Estimated by a model fitted to DFT

LaGaO3(100) (orthorhombic perovskite structure)/Li(110) interface / ML-r2SCAN+rVV10 (remark: this method failed a lab check: a work of adhesion's change between two substrates) / work of separation: 1.89 J/m^2
Ba(110) on Ti-ended Ti2SC(0001) (211 MAX structure) / ML-r2SCAN+rVV10 (remark: this method has passed no lab check, and failed one on pairs that react) / work of separation: 1.68 J/m^2
monoclinic MoO2(10-1) covered by Nb5Si3(101) / ML-r2SCAN+rVV10 / work of separation: 2.65 J/m^2
InP(111)B covered by ZrTe2(0001) / ML-r2SCAN+rVV10 (remark: this method failed a lab check: work of separation) / work of separation: 0.38 J/m^2
B-ended ScB2(0001) (aluminium diboride structure)/Be(0001) interface / ML-r2SCAN+rVV10 (remark: this method has passed no lab check, and failed one on pairs that react) / work of separation: 4.43 J/m^2
Nb(110) covered by Zr5Si3(10-10) / ML-r2SCAN+rVV10 / work of separation: 4.5 J/m^2
MoN(10−10) (δ-MoN structure)/Mg(0001) interface / ML-r2SCAN+rVV10 (remark: this method has passed no lab check, and failed one on pairs that react) / work of separation: 1.98 J/m^2
TeO3(0001) covered by VNi3(101) / ML-r2SCAN+rVV10 (remark: this method failed a lab check: work of separation) / work of separation: 6.23 J/m^2
SrAg5(10-10) covered by Mo5Ge3(101) / ML-r2SCAN+rVV10 / work of separation: 2.07 J/m^2
MgCu2(111) covered by ThRh3(111) / ML-r2SCAN+rVV10 / work of separation: 3.58 J/m^2
AcOCl(001) covered by NbB(001) / ML-r2SCAN+rVV10 (remark: this method failed a lab check: work of separation) / work of separation: 0.88 J/m^2
P-3m1 SrZn2P2(0001) on Pnma MoO3(100) / ML-r2SCAN+rVV10 / work of separation: 0.6 J/m^2
CaCrO4(110) covered by YRh2(110) / ML-r2SCAN+rVV10 (remark: this method failed a lab check: work of separation) / work of separation: 2.13 J/m^2
K2HgO2(110) covered by ZrB2(11-20) / ML-r2SCAN+rVV10 (remark: this method failed a lab check: work of separation) / work of separation: 2.3 J/m^2
P63/mmc MoSe2(0001) on Pnma SrZnO2(100) / ML-r2SCAN+rVV10 / work of separation: 0.37 J/m^2
ZnTiO3(0001) covered by Ti2AlC(0001) / ML-r2SCAN+rVV10 (remark: this method failed a lab check: work of separation) / work of separation: 3.64 J/m^2